Surrogate-model predictions

Task: estimate the ML-estimated HSE06 hybrid DFT result for the Hf_Cu–N_O center in cuprite (copper(I) oxide).
Answer: binding energy Eb for Hf_Cu[+] + N_O[−] -> (Hf_Cu-N_O)[0] (positive means attraction) 0.96 eV

Q: What does ML-HSE06 hybrid DFT give for the P_Si–Li_i center in diamond cubic silicon?
A: The binding energy Eb for Fermi energy at the conduction band edge (positive means attraction) is -0.01 eV.

Q: What does ML-predicted HSE06 hybrid DFT give for the V_Hf–O_i center in hafnia (Pca21)?
A: The binding energy Eb for Fermi energy at mid-gap (positive means attraction) is -0.06 eV.

Q: What does ML-HSE06 hybrid DFT give for the Sr_La–Li_i center in A-type lanthana?
A: The binding energy Eb for Sr_La[−] + Li_i[+] -> (Sr_La-Li_i)[0] (positive means attraction) is 0.26 eV.

Q: What does surrogate HSE06 hybrid DFT give for the La_Si–O_i center in beta-silicon nitride?
A: The binding energy Eb for La_Si[0] + O_i[0] -> (La_Si-O_i)[0] (positive means attraction) is 1.34 eV.

Task: estimate the ML-HSE06 hybrid DFT result for the Au_Ge–Se_Ge center in alpha-germanium.
Answer: binding energy Eb for Fermi energy at the valence band edge (positive means attraction) 1.11 eV

Task: estimate the ML-predicted HSE06 hybrid DFT result for the Ca_B–Be_i center in h-boron nitride.
Answer: binding energy Eb for Ca_B[−] + Be_i[2+] -> (Ca_B-Be_i)[+] (positive means attraction) 4.37 eV

Q: What does ML-estimated HSE06 hybrid DFT give for the Be_Hf–Ti_Hf center in ordered Hf0.5Zr0.5O2 (Pc) (chemically ordered alloy)?
A: The binding energy Eb for Be_Hf[−] + Ti_Hf[0] -> (Be_Hf-Ti_Hf)[−] (positive means attraction) is 0.29 eV.